Predictions of a model fitted to DFT for possibly hypothetical materials (not calculations):

ML-r²SCAN run on tetragonal Zn2PtAu (P4/nmm) finished: ε_2 at 0.75 eV excluding the intraband (Drude) term = 43.0
ML-r²SCAN run on tetragonal Sr2CrO5 (I4mm) finished: electron mass m* in the basal (ab) plane = 5.5 mₑ
ML-r²SCAN run on tetragonal MnMg4O5 (I-4m2) finished: Debye velocity = 5.69 km/s
ML-r2SCAN+rVV10 run on P63/mmc Ti2AlC(0001) on P4/nmm PrSF(001) finished: interface dipole = 0.35 eV
ML-r2SCAN+rVV10 and r2SCAN run on tetragonal SrZnTeSe (P-4n2) finished: absolute value of the hydrostatic piezoelectric modulus d_h = 0.14 pC/N
ML-r²SCAN run on FeAg3Si8 (Pm-3m) finished: Debye velocity = 2.90 km/s
ML-r2SCAN+rVV10 run on BeIn4As4Se (R-3m) finished: F_vib including zero-point energy at 100 K = 25.4 meV per atom
ML-HSE run on monoclinic Sc2Ge3N6 (C2/m) finished: predicted E_gap with SO coupling = 3.07 eV
ML-r²SCAN run on AuPtZn4 (C2/m) finished: luminous transmittance of a 10 nm thick film = 31.4 %
ML-r²SCAN run on tetragonal HfZr2Sn (P4/mmm) finished: DOS at the Fermi level = 0.88 per eV per atom
ML-r2SCAN+U shifted to the HSE06 gap run on Ba2NaFeMoF12 (P-1) finished: energy at which direct absorption first reaches 1 per micrometre = 3.98 eV
ML-r²SCAN run on trigonal LiSiIO6 (P312) finished: elastic tensor component C12 = 106 GPa